| crystal | symmetry | system | theory | remark | result |
|---|---|---|---|---|---|
| Ho3Cr3AsAu3O13 | Pm, No. 6 | - | ML-r²SCAN+U | without LO-TO splitting | highest zone-center phonon 763 cm-1 |
| R-3m NaYS2(0001)/Fm-3m MgSe(100) heterojunction | - | - | ML-r²SCAN+rVV10 with HSE06 band edges | - | valence offset (film less substrate) 0.83 eV |
| amorphous SiO2/HfO2 gate stack with 75% Zr–25% V oxide dipole layer | - | - | ML-r2SCAN | a learned potential made the glass; this method failed a lab check; the HfO2 is largely crystalline | threshold shift -0.144 V |
| Bi6SeO12 | R-3, No. 148 | - | ML-r2SCAN | - | electronic permittivity 5.80 |
| Re(10-10)/ML TiS3 | - | - | ML-r²SCAN+rVV10 | - | unrelaxed work of separation 5.09 J/m² |
| amorphous SiO2/HfO2 with an oxide layer of 75% Li and 25% Te | - | - | ML-r2SCAN | a learned potential made the glass; this method failed a lab check; the HfO2 is largely crystalline | threshold shift -0.940 V |
| LaBr3 bilayer | - | - | ML-r²SCAN+rVV10 | this method failed a lab check | work of separation 0.286 J/m² |
| amorphous Ta0.48Si0.43Y0.09O1.822N0.248 | - | - | an ML model of a learned potential | - | density 5.12 g/cm³ |
| Ta solute in Al at 500 K | - | - | ML-r2SCAN | - | free energy of segregation to grain boundaries -0.32 eV |
| (10-12)-oriented LaLuSeO6 surface | P-31c, No. 163 | from the bulk band edges | ML-HSE06 | - | ionization potential 7.80 eV |
| I-42d MgGeP2(110) on P4/nmm ThOSe(001) | - | - | ML-r²SCAN+rVV10 | this method failed a lab check | work of separation 0.51 J/m² |
| Au(111)/scheelite-structured SrMoO4(001) | - | - | ML-r²SCAN+rVV10 | this method failed a lab check | work of separation 0.49 J/m² |